Mn2Pt9As (space group P4mm, No. 99) by ML-r2SCAN meta-GGA -> bare plasma frequency ωpl 4.04 eV
glassy Nb–La–Ba–Si–O (19.4 at.% Nb, 6.5 at.% La, 3.6 at.% Ba, 2.9 at.% Si and 67.6 at.% O) by ML-r2SCAN+rVV10 (remark: a learned potential made the glass) -> elastic modulus 66 GPa
Nb2B3Sb (space group Cmmm, No. 65) by ML-r2SCAN meta-GGA -> estimated bandgap 0.00 eV
Bi4V2O11 (space group P-1), Eu on Bi's site by ML-r2SCAN with HSE06 band edges (remark: further charges may be stable) -> acceptor ionization energy (0/-) 2.37 eV